A fitted model's guesses for materials that may not exist (not simulated directly):

BiAc₃Se₂ (P6̄m2, no. 187), (0001) facet / an ML model of the study of adsorption in HSE06 (starting from r²SCAN's structures) / adsorption energy of CO by HSE06: -1.6 eV
Ca₂MgScS₄ (P2/m, no. 10), (111) facet / ML-r²SCAN / adsorption energy of H by r2SCAN: 0.1 eV
Ni₄RhGaAl₄ (R3m, no. 160), (112̄0) facet / an ML model of the study of adsorption in HSE06+D4 (starting from r²SCAN's structures) / adsorption energy of H by HSE06+D4: -0.5 eV
GeMo₂O₆ (Pmma, no. 51), (001) facet / ML-RPBE / adsorption energy of O by RPBE: 1.5 eV
Cs₂Zn₂Ni₄AgPt₁₀ (Cmmm, no. 65), (221) facet / an ML model of the study of adsorption in HSE06+D4 (starting from r²SCAN's structures) / adsorption energy of CO by HSE06+D4: -2.1 eV
ScZnSb2 (Cm), (22-3) surface / an ML model of the study of adsorption in HSE06+D4 (starting from r²SCAN's structures) / adsorption energy of H by HSE06+D4: 0.0 eV
FeCo₇N₈ (Pm, no. 6), (201̄) facet / an ML model of the study of adsorption in HSE06 (starting from r²SCAN+rVV10's structures) / adsorption energy of S by HSE06: -0.7 eV
Pb₂OsO₆ (P2₁/c, no. 14), (101) facet / ML-r²SCAN / adsorption energy of H by r2SCAN: -1.2 eV
Al₂ZrSn₉ (R3̄m, no. 166), (101̄1) facet / an ML model of the study of adsorption in HSE06 (starting from r²SCAN's structures) / adsorption energy of COOH by HSE06: -0.8 eV
CaGa₂O₄ (C2, no. 5), (203̄) facet / an ML model of the study of adsorption in HSE06 (starting from r²SCAN's structures) / adsorption energy of OH by HSE06: 1.0 eV
Zr8Nb6N6O11 (P63mc), (10-10) surface / ML-BEEF-vdW, on RPBE's structures / adsorption energy of O by BEEF-vdW: -2.3 eV
CaFeO3 (Pm-3m), (221) surface / ML-r²SCAN / adsorption energy of C by r2SCAN: 3.2 eV
SrMg₄Al (Pmma, no. 51), (211) facet / an ML model of the study of adsorption in HSE06 (starting from r²SCAN+rVV10's structures) / adsorption energy of CO by HSE06: -0.9 eV
Pd₂Ga (Pnnm, no. 58), (110) facet / an ML model of the study of adsorption in HSE06+D4 (starting from r²SCAN's structures) / adsorption energy of O by HSE06+D4: 1.2 eV
SrFe2Ga3 (Cmcm), (010) surface / ML-RPBE / adsorption energy of N by RPBE: -0.3 eV
TiAlGe (Cmcm, no. 63), (011) facet / ML-RPBE / adsorption energy of O by RPBE: -1.5 eV
HfMn3Ge2 (P63/mmc), (0001) surface / ML-RPBE / adsorption energy of H by RPBE: -0.8 eV
Sr₂YPd₄Ge₃ (P4̄m2, no. 115), (112) facet / ML-r²SCAN / adsorption energy of H by r2SCAN: -0.5 eV
LiTi3Se6 (R-3), (0001) surface / ML-RPBE / adsorption energy of H by RPBE: 0.6 eV
β-ZrNCl, (0001) facet / ML-RPBE / adsorption energy of N by RPBE: 3.1 eV
Nb₅In₄Cu₂RuPtO₂₅ (P2/c, no. 13), (010) facet / an ML model of the study of adsorption in HSE06+D4 (starting from r²SCAN's structures) / adsorption energy of H2O by HSE06+D4: -1.1 eV
W₂CrAl (Pbcm, no. 57), (001) facet / ML-r²SCAN / adsorption energy of S by r2SCAN: -2.9 eV
CoPt₄ (I4/m, no. 87), (101) facet / ML-r²SCAN / adsorption energy of H2O by r2SCAN: -0.6 eV
Mn3B (P4/mbm), (110) surface / ML-RPBE / adsorption energy of CO by RPBE: -1.6 eV
GaSc₃O₆ (P2₁/m, no. 11), (100) facet / ML-RPBE / adsorption energy of CO by RPBE: -0.1 eV
Hf₃RhCu₂ (Cmmm, no. 65), (010) facet / ML-RPBE / adsorption energy of C by RPBE: 1.0 eV
Y₉Si₉Te₄Ir₇Pd₂ (P3̄m1, no. 164), (101̄2) facet / ML-RPBE / adsorption energy of CO by RPBE: -1.5 eV
Y₄Ni₃Zn (Pm3̄n, no. 223), (321) facet / ML-RPBE / adsorption energy of C by RPBE: 1.6 eV
Rh₂₁Ge₂B₆ (Fm3̄m, no. 225), (111) facet / an ML model of the study of adsorption in HSE06+D4 (starting from r²SCAN's structures) / adsorption energy of OH by HSE06+D4: -0.2 eV
ZrIr₃In₂ (P3̄m1, no. 164), (112̄0) facet / an ML model of the study of adsorption in HSE06+D4 (starting from r²SCAN's structures) / adsorption energy of S by HSE06+D4: -2.4 eV
Ca₂BeZn₃P₄ (P3̄m1, no. 164), (0001) facet / an ML model of the study of adsorption in HSE06 (starting from r²SCAN's structures) / adsorption energy of Cl by HSE06: -0.3 eV
LuPb₂ (I4/mmm, no. 139), (101) facet / ML-r²SCAN / adsorption energy of H by r2SCAN: -0.2 eV